Estimates for ideal, clean interfaces

With surrogate r²SCAN+rVV10, we obtain for a film of strontium (111) on rock salt-type tantalum nitride (110) (remark: this method has passed no lab check, and failed one on pairs that react) a work of separation (WoS) of 2.5 J/m^2.

With surrogate r²SCAN+rVV10, we obtain for P-3m1 MgI2(0001) on Fm-3m NaBr(100) a work of interfacial separation of 0.2 J/m^2.

Calculations on cubic YbIn (110) on tetragonal Y2BiO2 (103) with surrogate r²SCAN+rVV10 yield a work of interfacial separation of 1.3 J/m^2.

Calculations on orthorhombic barium titanate (100) on orthorhombic iron diarsenide (101) with surrogate r²SCAN+rVV10 yield a work of interfacial separation of 0.8 J/m^2.